At the ML-HSE06 hybrid DFT level, tantalum replacing hafnium in Hf1 Mo2 O8 (P2_13) (remark: further charges may be stable) shows an acceptor level (−1/0) below Ec of 0.50 eV.
According to ML-r2SCAN with HSE06 band edges, a sodium monovacancy in Na2 O7 W2 (P-1) (remark: further charges may be stable) has an acceptor level (−1/0) below Ec of 3.71 eV.
According to ML-DD-RSH-CAM, N on O's site in MgMoO4 (Cmcm) (remark: further charges may be stable) has an acceptor level (−1/0) below Ec of 3.36 eV.
According to ML-r2SCAN+rVV10 with HSE06 band edges, N on Te's site in Sb2PTe4 (P21/c) (remark: further charges may be stable) has an acceptor level (−1/0) below Ec of 0.70 eV.
According to ML-HSE06 hybrid DFT, palladium replacing calcium in Ag2 Ca1 Se4 Si1 (I222) (remark: further charges may be stable) has an acceptor level (−1/0) below Ec of 0.80 eV.
At the ML-r2SCAN+rVV10 with HSE06 band edges level, titanium replacing silicon in Ag2 Cd1 Si1 Te4 (I-42m) (remark: further charges may be stable) shows an acceptor level (−1/0) below Ec of 0.29 eV.
At the ML-r2SCAN with HSE06 band edges level, interstitial O in Zn6TiO8 (Fm-3m) (remark: further charges may be stable) shows an acceptor level (−1/0) below Ec of 1.36 eV.
According to ML-HSE06 hybrid DFT, chlorine replacing sulfur in P2 S6 Te1 (R3) (remark: further charges may be stable) has an acceptor level (−1/0) below Ec of 0.64 eV.
At the ML-DD-RSH-CAM level, a hydrogen monovacancy in H7 Na3 Os1 (P4_2/mnm) (remark: further charges may be stable) shows an acceptor level (−1/0) below Ec of 1.47 eV.
At the ML-r2SCAN+rVV10 with HSE06 band edges level, Ir on Ga's site in HgGa4Sb4Te (R3m) (remark: further charges may be stable) shows an acceptor level (−1/0) below Ec of 0.20 eV.
According to ML-r2SCAN with HSE06 band edges, phosphorus replacing tellurium in Be4 Hg3 Te7 (C2) (remark: further charges may be stable) has an acceptor level (−1/0) below Ec of 1.85 eV.
According to ML-r2SCAN with HSE06 band edges, Sn on As's site in AgGa3As2Se2 (P-4m2) (remark: further charges may be stable) has an acceptor level (−1/0) below Ec of 0.67 eV.
At the ML-r2SCAN with HSE06 band edges level, a germanium monovacancy in B1 Ge1 O5 Y1 (P3_1) (remark: further charges may be stable) shows an acceptor level (−1/0) below Ec of 3.83 eV.
At the ML-DD-RSH-CAM level, O vacancy in GaRhO3 (Pnma) (remark: further charges may be stable) shows an acceptor level (−1/0) below Ec of 1.08 eV.
At the ML-HSE06 hybrid DFT level, phosphorus replacing nitrogen in N3 V1 Zn2 (Cmc2_1) (remark: further charges may be stable) shows an acceptor level (−1/0) below Ec of 0.13 eV.
At the ML-DD-RSH-CAM level, nitrogen replacing oxygen in O1 P1 Y1 Zn1 (R-3m) (remark: further charges may be stable) shows an acceptor level (−1/0) below Ec of 2.13 eV.
According to ML-HSE06 hybrid DFT, niobium replacing tin in Bi1 O6 Sb1 Sn1 (P-31c) (remark: further charges may be stable) has an acceptor level (−1/0) below Ec of 0.27 eV.
According to ML-HSE06 hybrid DFT, Cr on Ga's site in GaAlP2 (P-4m2) (remark: further charges may be stable) has an acceptor level (−1/0) below Ec of 1.03 eV.
According to ML-HSE06 hybrid DFT, Sb on Se's site in RbAgSe4 (P212121) (remark: further charges may be stable) has an acceptor level (−1/0) below Ec of 0.82 eV.
At the ML-HSE06 hybrid DFT level, vanadium replacing arsenic in Ag2 As3 (C2/m) (remark: further charges may be stable) shows an acceptor level (−1/0) below Ec of 0.30 eV.
According to ML-DD-RSH-CAM, Sc on Mg's site in LaMg3Bi3 (R-3) (remark: further charges may be stable) has an acceptor level (−1/0) below Ec of 0.01 eV.
According to ML-r2SCAN with HSE06 band edges, lithium replacing beryllium in As4 Be1 Ge2 Zn1 (I-4) (remark: further charges may be stable) has an acceptor level (−1/0) below Ec of 1.28 eV.
At the ML-HSE06 hybrid DFT level, iron replacing germanium in Ge1 N2 Zn1 (Pna2_1) (remark: further charges may be stable) shows an acceptor level (−1/0) below Ec of 1.88 eV.
According to ML-r2SCAN with HSE06 band edges, manganese replacing boron in B1 Ca1 F1 O4 Si1 (P-3m1) (remark: further charges may be stable) has an acceptor level (−1/0) below Ec of 4.45 eV.
According to ML-r2SCAN with HSE06 band edges, oxygen replacing fluorine in Cl1 F1 Sr1 (P4/nmm) (remark: further charges may be stable) has an acceptor level (−1/0) below Ec of 4.73 eV.
At the ML-HSE06 hybrid DFT level, Ca on La's site in Ca2LaNbO6 (Pc) (remark: further charges may be stable) shows an acceptor level (−1/0) below Ec of 4.15 eV.
At the ML-HSE06 hybrid DFT level, a silver monovacancy in Ag2 Be1 Se4 Sn1 (I-4) (remark: further charges may be stable) shows an acceptor level (−1/0) below Ec of 1.43 eV.
At the ML-r2SCAN+rVV10 with HSE06 band edges level, nitrogen replacing tellurium in ordered CdTe0.75Se0.25 (P-43m) (remark: further charges may be stable) shows an acceptor level (−1/0) below Ec of 1.36 eV.
At the ML-r2SCAN with HSE06 band edges level, a hydrogen interstitial defect in Ca2 Cu1 P3 Zn2 (P6_3/mmc) (remark: further charges may be stable) shows an acceptor level (−1/0) below Ec of 0.75 eV.
According to ML-r2SCAN with HSE06 band edges, interstitial H in NdCuTeS (P21/c) (remark: further charges may be stable; 4f levels left out) has an acceptor level (−1/0) below Ec of 0.54 eV.
According to ML-HSE06 hybrid DFT, chlorine replacing selenium in Cd1 Se1 (P6_3mc) (remark: further charges may be stable) has an acceptor level (−1/0) below Ec of 0.01 eV.
According to ML-r2SCAN with HSE06 band edges, cobalt replacing aluminum in Al3 As2 Cu1 Se2 (P-4m2) (remark: further charges may be stable) has an acceptor level (−1/0) below Ec of 1.54 eV.